Estimates for ideal, clean interfaces

WC(10-10) with a HfSi2(010) overlayer
functional: ML-estimated r2SCAN+rVV10
ideal work of separation: 4.1 J/m2